# A fitted model's guesses for possibly hypothetical materials

With ML-r²SCAN+rVV10, we obtain for Sb28H40Cl4O2V in P1 an effective mass of holes of 10.2 mₑ.
With ML-r²SCAN, we obtain for Cd1 F8 Pb1 Zn2 in #12 an effective mass of holes of 2.59 mₑ.
With ML-r²SCAN+rVV10, we obtain for Cl4 Cs1 Mg1 Rb1 in #11 an effective mass of holes of 2.26 mₑ.
With ML-r²SCAN, we obtain for aluminum niobate in #12 an effective mass of holes of 4.2 mₑ.
With ML-r²SCAN+rVV10, averaged at 300 K, we obtain for Cd2TeS in P-4m2 a ⟨m_h*⟩ of 0.58 mₑ.
Calculations on O12 Rh1 S3 in #2 with ML-r²SCAN+rVV10 yield an effective mass of holes of 8.6 mₑ.
With ML-r²SCAN+U, we obtain for Ag1 Cu1 Na2 O6 V1 in #2 an effective mass of holes of 4.8 mₑ.
Calculations on calcium nitride in #194 with ML-r²SCAN yield an effective mass of holes of 2.05 mₑ.
With ML-r²SCAN+U, we obtain for In1 O6 Sb1 Sn1 in #163 an effective mass of holes of 4.7 mₑ.
With ML-r²SCAN+rVV10, averaged at 300 K, we obtain for CdRh2O4 in Fd-3m a ⟨m_h*⟩ of 4.0 mₑ.
With ML-r²SCAN, we obtain for Cs5Na3F8 in I-42m an effective mass of holes of 4.3 mₑ.
Calculations on Y2(C4O4)(SO4)2·4H2O in P21/c with ML-r²SCAN+rVV10 yield an effective mass of holes of 10.6 mₑ.